# A fitted model's guesses (not simulated directly)

Within ML-DFT-r2SCAN, Li3La9Ti6Nb4V2 (P4/mmm) is found to have a T_Debye of 223 K.
Within ML-DFT-r2SCAN, polydymite (Ni3S4) is found to have a T_Debye of 439 K.
Within ML-DFT-r2SCAN, AlTi4Se8 (P3m1) is found to have a T_Debye of 292 K.
Hg2Ta2O7 (Fd-3m) was studied in ML-DFT-r2SCAN, where its T_Debye equals 403 K.
Within ML-DFT-r2SCAN, Y2Al2Si2N (I4/mmm) is found to have a T_Debye of 515 K.
Sc8Ni12Sn16Pd3Pt (Pm) was studied in ML-DFT-r2SCAN, where its T_Debye equals 294 K.
Within ML-r2SCAN+rVV10, La4C2Cl5 (Immm) is found to have a T_Debye of 247 K.
RuSi2O6 (P21) was studied in ML-DFT-r2SCAN, where its T_Debye equals 544 K.
SrHf3Pb2Se9 (P-1) was studied in ML-DFT-r2SCAN, where its T_Debye equals 185 K.
Rh6Ga2C (P4/mmm) was studied in ML-DFT-r2SCAN, where its T_Debye equals 417 K.
Ba4GeIn3 (P4/mmm) was studied in ML-DFT-r2SCAN, where its T_Debye equals 168 K.
Within ML-DFT-r2SCAN, SrSn2Al9 (P6/mmm) is found to have a T_Debye of 283 K.
Within ML-DFT-r2SCAN, GaPd5Cu2 (I4/mmm) is found to have a T_Debye of 296 K.
Within ML-DFT-r2SCAN, Ca7CrN6 (P1) is found to have a T_Debye of 453 K.
Within ML-DFT-r2SCAN, Ca3MgC (Pm-3m) is found to have a T_Debye of 389 K.
CaSiGe3Te4S2 (P-4m2) was studied in ML-r2SCAN+rVV10, where its T_Debye equals 219 K.
YbAl2Tl2SiF15 (I4/mcm) was studied in ML-DFT-r2SCAN, where its T_Debye equals 283 K.
Within ML-DFT-r2SCAN, HfGa2Al (P4/mmm) is found to have a T_Debye of 289 K.
AuMn2Pd5 (P4/mmm) was studied in ML-DFT-r2SCAN, where its T_Debye equals 299 K.
TaSiTcGeS7 (P2_1/c) was studied in ML-r2SCAN+rVV10, where its T_Debye equals 272 K.
Within ML-DFT-r2SCAN, Sr2Ag4Mg3Al (P-4m2) is found to have a T_Debye of 181 K.
Pd5Au6Zn (Cmmm) was studied in ML-DFT-r2SCAN, where its T_Debye equals 209 K.
Y2ZrGaN (P4/mmm) was studied in ML-DFT-r2SCAN, where its T_Debye equals 424 K.
Li2ZnGe (Cmcm) was studied in ML-DFT-r2SCAN, where its T_Debye equals 404 K.